Estimated by a model fitted to DFT

{"compound": "Sc(0001) on a tetragonal zirconia-type HfO₂(101) substrate", "method": "ML-r2SCAN+rVV10", "remark": "this method failed a lab check: a work of adhesion's change between two substrates", "reversible work per unit area to separate the interface into two free surfaces [J m⁻²]": 2.15}
{"compound": "Im-3m Nb(110) on Pnma PdSi(111)", "method": "ML-r2SCAN+rVV10", "work per unit area to separate the interface into two free surfaces [J m⁻²]": 4.32}
{"compound": "ZrMo₂O₈(001)/TmOI(001)", "method": "ML-r2SCAN+rVV10", "work per unit area to separate the interface into two free surfaces [J m⁻²]": 0.2}
{"compound": "Os(0001)/AlAs(100)", "method": "ML-r2SCAN+rVV10", "remark": "this method failed a lab check: work of separation", "work per unit area to separate the interface into two free surfaces [J m⁻²]": 3.01}
{"compound": "Pbam Ru5Si3(010) on P4/mmm CoPt(101)", "method": "ML-r2SCAN+rVV10", "work per unit area to separate the interface into two free surfaces [J m⁻²]": 3.78}
{"compound": "FePt(100)/CoSi₂(111)", "method": "ML-r2SCAN+rVV10", "work per unit area to separate the interface into two free surfaces [J m⁻²]": 3.7}
{"compound": "P-3m1 TiSe2(0001) on Immm V3B4(001)", "method": "ML-r2SCAN+rVV10", "work per unit area to separate the interface into two free surfaces [J m⁻²]": 2.26}
{"compound": "MgPd(100)/Rh(111)", "method": "ML-r2SCAN+rVV10", "work per unit area to separate the interface into two free surfaces [J m⁻²]": 3.45}
{"compound": "Pb(100)/Cr₃C(001)", "method": "ML-r2SCAN+rVV10", "work per unit area to separate the interface into two free surfaces [J m⁻²]": 2.28}
{"compound": "I41/amd Sn(110) on P4/nmm LaOF(001)", "method": "ML-r2SCAN+rVV10", "remark": "this method failed a lab check: work of separation", "work per unit area to separate the interface into two free surfaces [J m⁻²]": 0.6}
{"compound": "MoSe₂(0001)/CeO₂(111)", "method": "ML-r2SCAN+rVV10", "work per unit area to separate the interface into two free surfaces [J m⁻²]": 0.4}
{"compound": "Os(0001)/Ta(110)", "method": "ML-r2SCAN+rVV10", "work per unit area to separate the interface into two free surfaces [J m⁻²]": 6.09}
{"compound": "P63/mmc Ti2AlC(0001) on I4/mmm WSi2(110)", "method": "ML-r2SCAN+rVV10", "work per unit area to separate the interface into two free surfaces [J m⁻²]": 4.96}
{"compound": "NiB(010)/Ti(10-10)", "method": "ML-r2SCAN+rVV10", "work per unit area to separate the interface into two free surfaces [J m⁻²]": 4.2}
{"compound": "NbRh₃(110)/Yb(100)", "method": "ML-r2SCAN+rVV10", "work per unit area to separate the interface into two free surfaces [J m⁻²]": 3.52}
{"compound": "Sb₂Te₃(0001)/PbSe(100)", "method": "ML-r2SCAN+rVV10", "work per unit area to separate the interface into two free surfaces [J m⁻²]": 0.3}
{"compound": "Fm-3m CdF2(110) on C2/c GdNbO4(010)", "method": "ML-r2SCAN+rVV10", "work per unit area to separate the interface into two free surfaces [J m⁻²]": 1.01}
{"compound": "Ni(110)/CuInTe₂(001)", "method": "ML-r2SCAN+rVV10", "remark": "this method failed a lab check: work of separation", "work per unit area to separate the interface into two free surfaces [J m⁻²]": 2.21}
{"compound": "V₃B₄(001)/PtGe₂(110)", "method": "ML-r2SCAN+rVV10", "work per unit area to separate the interface into two free surfaces [J m⁻²]": 3.58}
{"compound": "ZnTe(111)B/TiS₂(0001)", "method": "ML-r2SCAN+rVV10", "work per unit area to separate the interface into two free surfaces [J m⁻²]": 0.31}
{"compound": "Im-3m V(111) on P63/mmc Re(0001)", "method": "ML-r2SCAN+rVV10", "work per unit area to separate the interface into two free surfaces [J m⁻²]": 5.49}
{"compound": "R-3m CaCN2(01-12) on F-43m Li2AgSb(110)", "method": "ML-r2SCAN+rVV10", "work per unit area to separate the interface into two free surfaces [J m⁻²]": 0.66}
{"compound": "In(101) on a Ta-terminated Ta₂AlC(0001) substrate", "method": "ML-r2SCAN+rVV10", "remark": "this method has passed no lab check, and failed one on pairs that react", "reversible work per unit area to separate the interface into two free surfaces [J m⁻²]": 3.12}
{"compound": "MnPt(001)/CuAl(001)", "method": "ML-r2SCAN+rVV10", "work per unit area to separate the interface into two free surfaces [J m⁻²]": 3.66}
{"compound": "Ni₃B(010)/MgBe₂N₂(0001)", "method": "ML-r2SCAN+rVV10", "remark": "this method failed a lab check: work of separation", "work per unit area to separate the interface into two free surfaces [J m⁻²]": 2.27}
{"compound": "InPO₄(011)/SrO(100)", "method": "ML-r2SCAN+rVV10", "work per unit area to separate the interface into two free surfaces [J m⁻²]": 0.66}
{"compound": "Ir(111)/Nb₄N₅(100)", "method": "ML-r2SCAN+rVV10", "work per unit area to separate the interface into two free surfaces [J m⁻²]": 3.13}
{"compound": "Fm-3m Al(100) on P42/mnm IrO2(100)", "method": "ML-r2SCAN+rVV10", "work per unit area to separate the interface into two free surfaces [J m⁻²]": 4.83}
{"compound": "P-6m2 ZrTe(10-10) on Fm-3m Rh(111)", "method": "ML-r2SCAN+rVV10", "work per unit area to separate the interface into two free surfaces [J m⁻²]": 1.99}
{"compound": "Fm-3m PbS(100) on I4/m Ba2CaWO6(001)", "method": "ML-r2SCAN+rVV10", "work per unit area to separate the interface into two free surfaces [J m⁻²]": 1.12}
{"compound": "Cu₂ZnSnSe₄(100)/CeO₂(110)", "method": "ML-r2SCAN+rVV10", "work per unit area to separate the interface into two free surfaces [J m⁻²]": 0.35}
{"compound": "TiAl(101)/PrMg(100)", "method": "ML-r2SCAN+rVV10", "work per unit area to separate the interface into two free surfaces [J m⁻²]": 2.23}